In place of calculations or measurements, all entries below give a machine-learned model's estimate of what the named method would yield. Some random noise has been added.

Density functional theory with ML-HSE06 puts the binding energy (energy released when two neutral defects form a neutral pair) for a defect pair in rutile SnO2 with the Zn interstitial next to P at a site normally held by O at 2.18 eV.
In ML-HSE06, the defect binding energy (pair and separate parts all uncharged, positive means bound) associated with N substituting for As next to one Ag atom in an interstitial position in zinc-blende BAs is about 2.9 eV.
Here the pair dissociation energy (energy needed to split the neutral pair into isolated neutral defects) for F on the O sublattice and the Cr_i defect side by side in In2O3 (Ia-3) is given by ML-HSE06 as about -0.3 eV.
Note that the ML-HSE06 binding energy for Pt at an interstitial site adjacent to substitutional Cl on the O site in SrTiO3 (remark: all defects neutral) is -0.3 eV.
